Neural-network predictions (not first-principles results).

With ML-r2SCAN meta-GGA, we obtain for TiYAsO (P4/nmm) an E_f of -2.27 eV per atom.
With ML-r²SCAN+rVV10, we obtain for amorphous Sn72Ba28 oxide (remark: a learned potential made the glass) a Young's modulus E of 82 GPa.
With ML-r²SCAN with HSE06 band edges, we obtain for the LaGa2–CdSe(0001) interface (remark: this method failed a lab check) a Schottky barrier height for electrons of -0.65 eV.
With an ML model of a learned potential, we obtain for amorphous Si63Sc26Ti11 oxynitride with 19% N a mass density ρ_m of 2.86 g cm⁻³.
Calculations on Bi3VO7 (P-1) with ML-r2SCAN meta-GGA yield a high-frequency dielectric constant of 5.17.
Calculations on KLiTh2O5 (I4/mcm) (temperature: 300) with ML-r2SCAN meta-GGA yield an average LTC at 300 K excluding isotope scattering, from r2SCAN Boltzmann transport calculations of 3.7 W/(m·K).
Calculations on ordered Ba0.5Sr1.5ErNbO6 (P4/nmm) with ML-r2SCAN meta-GGA yield an E_f of -3.40 eV per atom.
With ML-r²SCAN+rVV10, we obtain for non-crystalline Ge0.13Sb0.61Te0.26 (remark: a learned potential made the glass) a Young's modulus E of 28.9 GPa.
With ML-r2SCAN meta-GGA, we obtain for a (001) slab of ordered ZnTe0.8S0.2 (Imm2) a surface energy per unit area of 0.38 J m⁻².
Calculations on HfSc4N5 (I4/m) with ML-r2SCAN meta-GGA yield a K_0 of 228 GPa.
Calculations on a (10-10) slab of WSnFe6S8 (P63mc) (from the bulk band edges) with ML-HSE06 hybrid DFT yield an ionization potential (IP) of 5.61 eV.
With an ML model of a dielectric-dependent hybrid+SOC, we obtain for the YGaO3/LaScO3 heterojunction, (001) orientation, at the in-plane lattice constant of SrTiO3 (remark: this method failed a lab check) a CBO (LaScO3 relative to YGaO3) of 0.46 eV.